# Predictions of a model fitted to DFT (not first-principles results)

formula & space group & case & method & remark & result \\
\hline
N$_3$Ti$_2$Zr & C2/c, no. 15 & - & ML-r2SCAN meta-GGA & - & shear modulus 175 GPa \\
amorphous SiO$_2$/HfO$_2$ with a mixed-oxide dipole layer (75% Ta, 25% W) & - & - & ML-r2SCAN meta-GGA & a learned potential made the glass; this method failed a lab check; the HfO2 is largely crystalline & threshold shift -0.226 V \\
junction between Hg$_{0.5625}$Zn$_{0.4375}$S and Al$_{0.3125}$Ga$_{0.6875}$As$_{0.9375}$Sb$_{0.0625}$, coherently strained to (001)-oriented GaAs$_{0.875}$Sb$_{0.125}$ & - & - & ML-HSE06 + SOC & this method failed a lab check & hole barrier from the first layer into the second -0.86 eV \\
Li4V4C7S8 & P-3 & - & ML-r2SCAN meta-GGA & - & bulk modulus 68 GPa \\
C$_2$GaTiV$_2$ & P6$_3$/mmc, no. 194 & - & ML-r2SCAN meta-GGA & - & resistivity at 300 K 22.4 μΩ cm \\
Ti(0001)–1L-α-In$_2$Se$_3$ (tetrahedral In down) interface & - & - & ML-r2SCAN+rVV10 with HSE06 band edges & this method failed a lab check & electron barrier 0.63 eV \\
Nb3Sn on AlAs(110) & - & - & ML-r2SCAN with HSE06 band edges & this method failed a lab check & electron barrier 0.76 eV \\
glaserite-type LuO$_8$Rb$_3$V$_2$ & - & (0001) slab & ML-r2SCAN meta-GGA & - & surface energy 0.36 J/m2 \\
Fe$_{16}$K$_8$MnTi$_7$ & R3m, no. 160 & (01$\bar{1}$2) slab & ML-r2SCAN meta-GGA & - & surface energy 0.39 J/m2 \\
non-crystalline hafnium silicon lanthanum oxide (Hf$_{0.49}$Si$_{0.41}$La$_{0.1}$O$_{1.95}$) & - & - & ML-r2SCAN with HSE06's shift & a learned potential made the glass; this method failed a lab check & estimated Tauc gap 5.95 eV \\
F-43m BAs(100) on R-3m Bi2Te3(0001) & - & - & ML-r2SCAN+rVV10 with HSE06 band edges & - & valence offset (film less substrate) 0.61 eV \\
LaInO$_3$(100) with a Zn$_2$SnO$_4$(001) [spinel (100)] overlayer & - & - & ML-r2SCAN+rVV10 with HSE06 band edges & - & valence offset (film less substrate) 0.25 eV \\